orthorhombic Ra₆Co(CN₂)₂N₃ (No. 18) | ML-r2SCAN and PBEsol+U | max. longitudinal piezo coefficient e 0.26 C m⁻²
CsRhS2 (P63/mmc), at 300 K | ML-r2SCAN+rVV10 | wavenumber below which vibrational modes carry 90% of the heat current 159 cm^-1
orthorhombic Mg₄Zr₄Ga₂Ir₃ (No. 42) | ML-r²SCAN | ħω of the lowest plasmon 15.3 eV
tetragonal Ag₄Pt₅Ga (No. 123) | ML-r²SCAN | optical dielectric constant (imaginary part, 633 nm) 15.6
Sr4PrCu3Sn5Pd2 (P4/mmm) | ML-r²SCAN | TD 236 K
Ba2Pd6ZnAl (C2/m) | ML-r²SCAN | resistivity–mean free path product (ρλ) 25.9 ×10⁻¹⁶ Ω m²
orthorhombic Pd₂GaSnBi (No. 59) | ML-r2SCAN+rVV10 | modulus of hydrostatic compression 96 GPa
RuGa2 (Fddd), B on Ga's site, in the growth that favours it most | ML-r2SCAN with HSE06 band edges (remark: further charges may be stable) | defect formation energy ΔHD,q (q = 0, EF = EV) 1.53 eV
Y5Ta4Ge (P4/mmm) | ML-r²SCAN | ε2^inter(1.5 eV) 25.1
monoclinic MgBeAs₂O₇ (No. 14) | ML-r2SCAN+U | magnetic moment per atom 0.000 μB/atom
ZnOsGa2 (Cmcm) | ML-r²SCAN | modulus of elasticity in tension 168 GPa
monoclinic MgCo₂Si₃ (No. 8) | ML-r²SCAN | ε2^inter(1.25 eV) 19.6